Mg2Si in Fm-3m, interstitial H
functional: an ML model of the study of a defect (r2SCAN, against HSE06's band edges)
remark: further charges may be stable
defect formation energy for a midgap Fermi level, minimized over the allowed atomic chemical potentials: 1.40 eV

In6Se7 in P21/m, Sb on Se's site, in the growth that favours it most
functional: ML-r2SCAN+rVV10 with HSE06 band edges
remark: further charges may be stable
midgap formation energy: 0.64 eV

Sr2TeF2 in I4/mmm, I substituting for Te, growth conditions giving the lowest defect formation energy
functional: ML-r2SCAN with HSE06 band edges
remark: further charges may be stable
midgap formation energy: -0.60 eV

potassium iodide (KI) in Cmcm, interstitial H
functional: an ML model of the study of a defect (r2SCAN, against HSE06's band edges, with one trapped carrier's self-interaction removed)
remark: further charges may be stable
defect formation energy for a midgap Fermi level, minimized over the allowed atomic chemical potentials: 2.57 eV

HfY2S5 in Cmcm, S on the Hf site, growth conditions giving the lowest defect formation energy
functional: ML-r2SCAN with HSE06 band edges
remark: further charges may be stable
midgap formation energy: 1.95 eV

sphalerite zinc telluride, S substituting for Te, growth conditions giving the lowest defect formation energy
functional: ML-r2SCAN+rVV10 with HSE06 band edges
remark: further charges may be stable
midgap formation energy: 0.33 eV

YGaN2 in I-42d, Y interstitial, growth conditions giving the lowest defect formation energy
functional: ML-r2SCAN with HSE06 band edges
remark: further charges may be stable
midgap formation energy: 4.88 eV

Al3AsP2 in Cc, O substituting for P, growth conditions giving the lowest defect formation energy
functional: ML-r2SCAN+rVV10 with HSE06 band edges
remark: further charges may be stable
midgap formation energy: 2.14 eV

BeZn7TeSe7 in I4mm, Se on the Te site, growth conditions giving the lowest defect formation energy
functional: ML-r2SCAN with HSE06 band edges
remark: further charges may be stable
midgap formation energy: -0.14 eV

indium phosphide (InP) in F-43m, Cr substituting for P, growth conditions giving the lowest defect formation energy
functional: ML-r2SCAN+rVV10 with HSE06 band edges
remark: further charges may be stable
midgap formation energy: 2.13 eV

BiYO3 in Pnma, Bi interstitial
functional: an ML model of the study of a defect (r2SCAN, against HSE06's band edges)
remark: further charges may be stable
defect formation energy for a midgap Fermi level, minimized over the allowed atomic chemical potentials: 5.95 eV

germanium diselenide (GeSe2) in I-42d, N substituting for Se, growth conditions giving the lowest defect formation energy
functional: ML-r2SCAN+rVV10 with HSE06 band edges
remark: further charges may be stable
midgap formation energy: 2.30 eV

RbSbSiS4 in P21/m, interstitial F, growth conditions giving the lowest defect formation energy
functional: ML-r2SCAN+rVV10 with HSE06 band edges
remark: further charges may be stable
midgap formation energy: 0.95 eV

ordered GaAs0.25P0.75 in P-43m, Mg substituting for Ga, growth conditions giving the lowest defect formation energy
functional: ML-r2SCAN with HSE06 band edges
remark: further charges may be stable
midgap formation energy: 0.37 eV

ScZnRbTe3 in Cmcm, Mg substituting for Sc, growth conditions giving the lowest defect formation energy
functional: ML-r2SCAN+rVV10 with HSE06 band edges
remark: further charges may be stable
midgap formation energy: -0.12 eV

RuAsP in P21/c, interstitial Cd
functional: an ML model of the study of a defect (r2SCAN, against HSE06's band edges)
remark: further charges may be stable
defect formation energy for a midgap Fermi level, minimized over the allowed atomic chemical potentials: 5.10 eV

Fe7InO12 in R-3, Zr substituting for In
functional: an ML model of the study of a defect (r2SCAN, against HSE06's band edges)
remark: further charges may be stable
defect formation energy for a midgap Fermi level, minimized over the allowed atomic chemical potentials: -0.23 eV

ordered ZnSe0.75S0.25 in P-43m, interstitial H, growth conditions giving the lowest defect formation energy
functional: ML-r2SCAN with HSE06 band edges
remark: further charges may be stable
midgap formation energy: 1.90 eV

CuBSe2 in P21/c, interstitial H
functional: an ML model of the study of a defect (r2SCAN, against HSE06's band edges)
remark: further charges may be stable
defect formation energy for a midgap Fermi level, minimized over the allowed atomic chemical potentials: 0.90 eV

Be14AcRa7P15 in Pnn2, vacancy on the Ra sublattice, growth conditions giving the lowest defect formation energy
functional: ML-r2SCAN+rVV10 with HSE06 band edges
remark: further charges may be stable
midgap formation energy: 0.87 eV

RuVAs in F-43m, Si substituting for As, growth conditions giving the lowest defect formation energy
functional: ML-r2SCAN with HSE06 band edges
remark: further charges may be stable
midgap formation energy: 0.81 eV

Bi10Mo3O24 in C2, interstitial Al
functional: an ML model of the study of a defect (r2SCAN, against HSE06's band edges, with one trapped carrier's self-interaction removed)
remark: further charges may be stable
defect formation energy for a midgap Fermi level, minimized over the allowed atomic chemical potentials: 1.13 eV

α-calcium silicon nitride, Cr substituting for Si, growth conditions giving the lowest defect formation energy
functional: ML-r2SCAN with HSE06 band edges
remark: further charges may be stable
midgap formation energy: 1.32 eV

MgSiAs2 in I-42d, Si on As's site
functional: an ML model of the study of a defect (r2SCAN, against HSE06's band edges)
remark: further charges may be stable
defect formation energy for a midgap Fermi level, minimized over the allowed atomic chemical potentials: 1.60 eV